Estimated by a model fitted to DFT

Q: What does ML-r2SCAN+rVV10 give for a cubic LiGa (111)/cubic ZrW2 (110) junction?
A: The ideal work of separation (W_sep) is 2.8 J/m^2.

Task: estimate the ML-r2SCAN+rVV10 result for a tetragonal V3B2 (100)/tetragonal AgLaOS (001) junction (remark: this method failed a lab check: work of separation).
Answer: ideal work of separation (W_sep) 3.1 J/m^2

Q: What does ML-r2SCAN+rVV10 give for I-4 Zr3Te(110) on Pm-3m ScRh3(110)?
A: The ideal work of separation (W_sep) is 5.5 J/m^2.

Task: estimate the ML-r2SCAN+rVV10 result for an orthorhombic TaB (111)/cubic NbIr3 (100) junction.
Answer: ideal work of separation (W_sep) 5.9 J/m^2

Task: estimate the ML-r2SCAN+rVV10 result for an orthorhombic Cr3C2 (001)/cubic AgCl (110) junction (remark: this method failed a lab check: work of separation).
Answer: ideal work of separation (W_sep) 1.9 J/m^2

Task: estimate the ML-r2SCAN+rVV10 result for a trigonal PtSe2 (0001)/orthorhombic Cu3PSe4 (010) junction (remark: this method failed a lab check: work of separation).
Answer: ideal work of separation (W_sep) 0.4 J/m^2

Q: What does ML-r2SCAN+rVV10 give for a Co (0001) coating on TaN-terminated Ta2N (11−21) (ε-Fe2N structure) (remark: this method has passed no lab check, and failed one on pairs that react)?
A: The separation work is 4.3 J/m^2.

Q: What does ML-r2SCAN+rVV10 give for a cubic YZn (110)/orthorhombic RuSb2 (010) junction (remark: this method failed a lab check: work of separation)?
A: The ideal work of separation (W_sep) is 2.1 J/m^2.